Surrogate-model predictions

trigonal SiO₂(101̄1) on a trigonal Li₂ZrF₆(101̄0) substrate by ML-predicted r2SCAN+rVV10 → interface separation energy 2.1 J/m^2
cubic LaCd(111) on a rhombohedral Al₂O₃(0001) substrate by ML-predicted r2SCAN+rVV10 (remark: this method failed a lab check: work of separation) → interface separation energy 2 J/m^2
cubic CsBr(100) on a cubic TiNiSn(110) substrate by ML-predicted r2SCAN+rVV10 → interface separation energy 0.8 J/m^2
R32 Ni3S2(10-11) on P21/c La2Si2O7(001) by ML-predicted r2SCAN+rVV10 (remark: this method failed a lab check: work of separation) → interface separation energy 0.7 J/m^2
I4/mmm NbGa3(101) on Pm-3m Cu3Au(100) by ML-predicted r2SCAN+rVV10 → interface separation energy 3.2 J/m^2
hexagonal WC(101̄0) on a rock-salt TbAs(100) substrate by ML-predicted r2SCAN+rVV10 → interface separation energy 2.3 J/m^2
cubic LaSb(100) on a tetragonal MgF₂(100) substrate by ML-predicted r2SCAN+rVV10 (remark: this method failed a lab check: work of separation) → interface separation energy 0.7 J/m^2
tetragonal TiAl₃(101) on an orthorhombic SrV₂O₆(001) substrate by ML-predicted r2SCAN+rVV10 (remark: this method failed a lab check: work of separation) → interface separation energy 2 J/m^2
fluorite-type PrH₂(111) on a D0a TaNi₃(100) substrate by ML-predicted r2SCAN+rVV10 → interface separation energy 2.6 J/m^2
C15 YNi₂(100) on a cubic BaTe(100) substrate by ML-predicted r2SCAN+rVV10 (remark: this method failed a lab check: work of separation) → interface separation energy 1.3 J/m^2
β′-NbRu(110) on a hexagonal InN(101̄0) substrate by ML-predicted r2SCAN+rVV10 (remark: this method failed a lab check: work of separation) → interface separation energy 3.5 J/m^2
Co(0001) on Ta₃N₅(110) by ML-predicted r2SCAN+rVV10 (remark: this method failed its lab check) → work of interfacial separation per unit area 2.2 J/m^2
cubic PmPo(100) on a zinc-blende AlSb(100) substrate by ML-predicted r2SCAN+rVV10 (remark: this method failed a lab check: work of separation) → interface separation energy 1.3 J/m^2
FeB-type ZrGe(010) on a fcc Pt(100) substrate by ML-predicted r2SCAN+rVV10 → interface separation energy 4.7 J/m^2
tetragonal ZnP₂(001) on a cubic SrF₂(111) substrate by ML-predicted r2SCAN+rVV10 → interface separation energy 0.4 J/m^2
orthorhombic Na₂PtO₂(010) on a P-AuBr(001) substrate by ML-predicted r2SCAN+rVV10 → interface separation energy 0.5 J/m^2
P4/nmm BiOCl(001) on Pm-3m LaAlO3(110) by ML-predicted r2SCAN+rVV10 → interface separation energy 0.4 J/m^2
Mg(0001) on PbF2(111) (fluorite structure) by ML-predicted r2SCAN+rVV10 (remark: this method failed a lab check: a work of adhesion's change between two substrates) → work of interfacial separation per unit area 0.7 J/m^2
orthorhombic ZrSi(010) on a trigonal Ni₂In₃(0001) substrate by ML-predicted r2SCAN+rVV10 → interface separation energy 1.7 J/m^2
Pm-3m BaMoO3(110) on P-3m1 Ta2C(01-11) by ML-predicted r2SCAN+rVV10 → interface separation energy 2.5 J/m^2
cubic FeRh(100) on a rhombohedral Ni₃C(101̄4) substrate by ML-predicted r2SCAN+rVV10 → interface separation energy 4.6 J/m^2
P63/mmc TaS2(0001) on Pnma Ir2Si(100) by ML-predicted r2SCAN+rVV10 → interface separation energy 1.9 J/m^2
cubic TbHg(110) on a chalcopyrite CaGeN₂(100) substrate by ML-predicted r2SCAN+rVV10 (remark: this method failed a lab check: work of separation) → interface separation energy 2.6 J/m^2
cubic LaSe(100) on a β-BeO₂H₂(011) substrate by ML-predicted r2SCAN+rVV10 (remark: this method failed a lab check: work of separation) → interface separation energy 0.8 J/m^2